Rough figures, taken from calculations and perturbed at random

Formula, Symmetry, Case, Functional, Remark, Result
HfZrO4, Pc, "La_Hf-Ti_Hf complex, an ordered alloy", approximate HSE06, the host may rearrange around La_Hf–Ti_Hf(+1); the host may rearrange around La_Hf–Ti_Hf(+2), (+2/+1) level measured from the valence band maximum 0.28 eV
monoclinic HfO2, P21/c, Lu on Hf's site next to Si on Hf's site, approximate HSE06, some electrons of Lu_Hf–Si_Hf(-2) may be the host's own, "complex binding energy, Lu_Hf(-1) + Si_Hf(-1) → Lu_Hf–Si_Hf(-2) 0.34 eV"